Machine-learning estimates for real and hypothetical materials

[ML-DFT-r2SCAN] a-SiO2/(Lu,C)O_x/a-HfO2 (Lu:C = 75:25 in the interlayer) (remark: a learned potential made the glass; this method failed a lab check; the HfO2 is largely crystalline): threshold voltage shift ΔV_th = -0.279 V
[ML-DFT-r2SCAN] amorphous SiO2/HfO2 with an oxide layer of 75% Zr and 25% La (remark: a learned potential made the glass; this method failed a lab check; the HfO2 is largely crystalline): threshold voltage shift ΔV_th = -0.257 V
[ML-DFT-r2SCAN] SiO2/HfO2 (amorphous, oxide dipole layer with Gd/Zr = 50/50, Gd + Zr dose: 10.9×10¹⁴ atoms/cm²) (remark: a learned potential made the glass; this method failed a lab check; the HfO2 is largely crystalline): threshold voltage shift ΔV_th = -0.257 V
[ML-DFT-r2SCAN] a-SiO2/(Pr,Mg)O_x/a-HfO2 (Pr:Mg = 75:25 in the interlayer) (remark: a learned potential made the glass; this method failed a lab check; the HfO2 is largely crystalline): threshold voltage shift ΔV_th = -0.567 V
[ML-DFT-r2SCAN] a-SiO2/(Sn,Eu)O_x/a-HfO2 (Sn:Eu = 75:25 in the interlayer) (remark: a learned potential made the glass; this method failed a lab check; the HfO2 is largely crystalline): threshold voltage shift ΔV_th = -0.118 V
[ML-DFT-r2SCAN] a-SiO2/(Ag,Al)O_x/a-HfO2 (Ag:Al = 75:25 in the interlayer) (remark: a learned potential made the glass; this method failed a lab check; the HfO2 is largely crystalline): threshold voltage shift ΔV_th = -0.799 V
[ML-DFT-r2SCAN] amorphous SiO2/HfO2 with an oxide layer of P, at 10.9×10¹⁴ cations/cm² (remark: a learned potential made the glass; this method failed a lab check; the HfO2 is largely crystalline): threshold voltage shift ΔV_th = -0.478 V
[ML-DFT-r2SCAN] a-SiO2/(Nb,Ac)O_x/a-HfO2 (Nb:Ac = 75:25 in the interlayer) (remark: a learned potential made the glass; this method failed a lab check; the HfO2 is largely crystalline): threshold voltage shift ΔV_th = -0.288 V
[ML-DFT-r2SCAN] a-SiO2/(Ce,Dy)O_x/a-HfO2 (Ce:Dy = 75:25 in the interlayer) (remark: a learned potential made the glass; this method failed a lab check; the HfO2 is largely crystalline): threshold voltage shift ΔV_th = -0.458 V
[ML-DFT-r2SCAN] a-SiO2/(Nd,In)O_x/a-HfO2 (Nd:In = 75:25 in the interlayer) (remark: a learned potential made the glass; this method failed a lab check; the HfO2 is largely crystalline): threshold voltage shift ΔV_th = -0.490 V
[ML-DFT-r2SCAN] amorphous SiO2/HfO2 stack with a layer of tantalum oxide (remark: a learned potential made the glass; this method failed a lab check; the HfO2 is largely crystalline): threshold voltage shift ΔV_th = -0.220 V
[ML-DFT-r2SCAN] a-SiO2/(Al,Ra)O_x/a-HfO2 (Al:Ra = 50:50 in the interlayer) (remark: a learned potential made the glass; this method failed a lab check; the HfO2 is largely crystalline): threshold voltage shift ΔV_th = -0.607 V